Rough figures, taken from calculations and perturbed at random

| formula | space group | system | method | remark | result |
|---|---|---|---|---|---|
| ZnSe | F-43m | migration of interstitial He, zinc-blende, charge 0 | approximate r2SCAN | - | activation energy for migration (in all three dimensions) 0.77 eV |
| bixbyite In2O3 | - | Au interstitial, q = +3 | approximate r2SCAN | - | migration barrier (in all three dimensions) 1.6 eV |
| WC-type TaN | - | S_N-V_N pair | approximate r2SCAN | - | activation energy for migration (within the (0 0 1) plane) 4.97 eV |
| silicon | - | Bi_Si with a neighbouring V_Si with charge -1, unpaired electrons: 2 | approximate r2SCAN | If the spin changes on the way, to 0 unpaired electrons, the barrier in r2SCAN could be as low as 1.65 eV; If the spin changes on the way, to 0 unpaired electrons, the barrier in HSE06 could be as low as 1.52 eV | migration barrier (in all three dimensions) 1.84 eV |
| zinc-blende BAs | - | diffusing Al interstitials carrying total charge +1 | approximate r2SCAN | In r2SCAN a form with the displaced host atom further from the guest, or the host further rearranged, lies up to 0.7 eV below the lowest compact form | migration barrier (in all three dimensions) 0.57 eV |
| C | - | interstitially diffusing Ge in charge state +2, diamond-cubic | approximate r2SCAN | - | activation energy for migration (in all three dimensions) 4.99 eV |
| Si2N2O | Cmc21 | +1 state of Al_i, orthorhombic | approximate HSE06 | - | migration barrier (along [0 0 1]) 0.88 eV |
| LiTaO3 | R3c | He migration by the interstitial mechanism, rhombohedral, charge 0 | approximate r2SCAN | - | migration barrier (in all three dimensions) 0.96 eV |
| 4H-SiC | - | In_i in the +1 charge state | approximate HSE06 | - | migration barrier (within the (0 0 1) plane) 3.66 eV |
| La2O3 | P-3m1 | interstitial Ge diffusion, hexagonal, charge 0 | approximate HSE06 | The lowest form's or the saddle's largest moves, in the smaller cell and then in HSE06, add up to over 0.8 Å, so HSE06's value is less sure | migration barrier (within the (0 0 1) plane) 0.5 eV |
| BeO | P63mc | Mo atom at an interstitial site, q = +2, wurtzite, unpaired electrons: 2 | approximate r2SCAN | - | migration energy (within the (0 0 1) plane) 1.71 eV |
| Y3Al5O12 | Ia-3d | W migration by the interstitial mechanism, garnet, charge +2, unpaired electrons: 2 | approximate r2SCAN | - | activation energy for migration (in all three dimensions) 1.17 eV |